Machine-learning estimates, not calculations

a film of cubic LuIr2(111) on hexagonal GaN(10-10) was studied in ML-estimated r2SCAN+rVV10 (remark: this method failed a lab check: work of separation), where its separation work equals 2.78 J/m^2.

Within ML-estimated r2SCAN+rVV10, a film of orthorhombic V3B4(001) on cubic ScAl3(111) is found to have a separation work of 3.82 J/m^2.

Within ML-estimated r2SCAN+rVV10, a film of cubic TlCl(110) on TiO2(112) [I41/amd] is found to have a separation work of 0.35 J/m^2.

a film of hexagonal YB2(11-20) on tetragonal Sn(110) was studied in ML-estimated r2SCAN+rVV10, where its separation work equals 2.15 J/m^2.

a film of rhombohedral CaPdF6(10-11) on rhombohedral KErS2(0001) was studied in ML-estimated r2SCAN+rVV10, where its separation work equals 1.17 J/m^2.

a film of tetragonal TiSb2(110) on tetragonal InPS4(100) was studied in ML-estimated r2SCAN+rVV10 (remark: this method failed a lab check: work of separation), where its separation work equals 1.16 J/m^2.

a film of hexagonal Ta2AlC(0001) on cubic InTe(100) was studied in ML-estimated r2SCAN+rVV10, where its separation work equals 2.57 J/m^2.

Within ML-estimated r2SCAN+rVV10, a film of cubic NiSi2(111) on trigonal Co2AlSi2(0001) is found to have a separation work of 3.52 J/m^2.

a film of cubic VH2(110) on monoclinic LaNbO4(110) was studied in ML-estimated r2SCAN+rVV10 (remark: this method failed a lab check: work of separation), where its separation work equals 1.14 J/m^2.

Within ML-estimated r2SCAN+rVV10, a film of hexagonal SrAg5(0001) on trigonal Ti2O(10-10) is found to have a separation work of 2.95 J/m^2.

a film of tetragonal Pt2Si(100) on cubic Ag(110) was studied in ML-estimated r2SCAN+rVV10, where its separation work equals 2.54 J/m^2.

Within ML-estimated r2SCAN+rVV10, a film of monoclinic ZrSe3(001) on tetragonal AcOCl(001) is found to have a separation work of 0.34 J/m^2.

Within ML-estimated r2SCAN+rVV10, a film of monoclinic SnNb2O6(100) on orthorhombic LaRhO3(110) is found to have a separation work of 1.55 J/m^2.

Within ML-estimated r2SCAN+rVV10, I-43m Ca4Al6O13(100) on P-4m2 CdZnTe2(001) [zincblende (100)] is found to have a separation work of 0.71 J/m^2.

a film of cubic Co2MnSi(110) on hexagonal PtSn(10-10) was studied in ML-estimated r2SCAN+rVV10, where its separation work equals 2.58 J/m^2.

Within ML-estimated r2SCAN+rVV10, Fd-3m Si(100) on P-42m AgIn5Se8(001) is found to have a separation work of 1.06 J/m^2.